compound; space group; system; theory; energy of occupied surface states above the valence band maximum [eV]
Rb3Co2Bi7Te3O12; P2_1, no. 4; (110)-oriented surface; ML-DFT-r2SCAN; 0.193
SrY2O4; Pnma, no. 62; (201)-oriented surface; ML-DFT-r2SCAN; 0.268
Ti3O3N2; Cm; (010) surface; ML-DFT-r2SCAN; 0.286
CdRuF6; R-3, no. 148; (0001)-oriented surface; ML-DFT-r2SCAN; 0.218
Y3MgFe2AsH3O12; P2_1, no. 4; (100)-oriented surface; ML-r2SCAN+U; 0.215
Mn3(SbO4)2; P21/c; (10-4) surface; ML-r2SCAN+U; 0.250
La2MnO2Se2; P-4m2, no. 115; (112)-oriented surface; ML-DFT-r2SCAN; 0.278
Ba3Sc2O6; P-1, no. 2; (011)-oriented surface; ML-DFT-r2SCAN; 0.214
CaLu2O4; Fd-3m, no. 227; (111)-oriented surface; ML-DFT-r2SCAN; 0.413
Sr6Ti2Sn9Ge3O22; P4mm, no. 99; (110)-oriented surface; ML-DFT-r2SCAN; 0.213
MgPtF6; R-3, no. 148; (0001)-oriented surface; ML-r2SCAN+U; 1.51
Sr2SnF8; C2/m, no. 12; (201)-oriented surface; ML-DFT-r2SCAN; 0.55
Zr2WO7; C2, no. 5; (10-1)-oriented surface; ML-r2SCAN+rVV10; 0.350
CaPdWO6; P312, no. 149; (2-1-12)-oriented surface; ML-DFT-r2SCAN; 0.416
CaNO3F; P2_1/c, no. 14; (102)-oriented surface; ML-DFT-r2SCAN; 0.259
Sc6TeO12; R-3; (0001) surface; ML-DFT-r2SCAN; 0.207
SrMgSiO4; P2_1/m, no. 11; (010)-oriented surface; ML-DFT-r2SCAN; 0.61
phoenicochroite (Pb2CrO5); -; (20-1)-oriented surface; ML-DFT-r2SCAN; 0.174
K4PdRhC4; P-3m1; (21-30) surface; ML-DFT-r2SCAN; 0.392
Y2Co2Se5; Ibam; (001) surface; ML-r2SCAN+rVV10; 0.173
BaMn2S2; I4_1/amd, no. 141; (100)-oriented surface; ML-DFT-r2SCAN; 0.154
Sr3(FeO3)P; P63/mmc; (10-11) surface; ML-DFT-r2SCAN; 0.293
Sr3Mn2O8; R-3m; (0001) surface; ML-r2SCAN+U; 0.193
Ba2GeO4; Pbca, no. 61; (010)-oriented surface; ML-DFT-r2SCAN; 0.199